Values estimated by a neural network for possibly hypothetical materials (not simulated directly):

Calculations on CuMg<sub>2</sub>InTe<sub>4</sub> [#82] with ML-r2SCAN+rVV10 yield a Poisson's ratio ν of 0.333.
With ML-r2SCAN+rVV10, we obtain for KTlZrTe<sub>3</sub> [#11] a C<sub>13</sub> of 16 GPa.